{"formula": "AlLaSi", "sg": "I-4m2, tetragonal", "xc": "ML-DFT-r2SCAN", "lowest bulk plasmon energy [eV]": 13.8}